Output of a DFT surrogate for known or invented materials

Within ML-r2SCAN, Ca3Cr2O8 (calcium chromate(V)) (C2/c) is found to have a maximum spin moment within an atomic sphere of 0.7 Bohr magnetons.
Bi2CoTcO6 (C2/c) was studied in ML-r²SCAN+U, where its maximum spin moment within an atomic sphere equals 2.5 Bohr magnetons.
mercury cobalt fluoride (HgCo3F9) (P2_1) was studied in ML-r²SCAN+U, where its maximum spin moment within an atomic sphere equals 3.0 Bohr magnetons.
Within ML-r2SCAN, intermetallic TiV4Co (P42_12) is found to have a maximum spin moment within an atomic sphere of 0.9 Bohr magnetons.
intermetallic V2Ag3Ru3 (Pmmm) was studied in ML-r2SCAN, where its maximum spin moment within an atomic sphere equals 0.7 Bohr magnetons.
Within ML-r²SCAN+U, niobium vanadium oxide (NbV3O8) (Cm) is found to have a maximum spin moment within an atomic sphere of 1.4 Bohr magnetons.
Within ML-r2SCAN, Zn5B2Ir6 (I4/mmm) is found to have a maximum spin moment within an atomic sphere of 0.4 Bohr magnetons.
Within ML-r2SCAN, Gd3ONSe2 (Pnma) is found to have a maximum spin moment within an atomic sphere of 7.0 Bohr magnetons.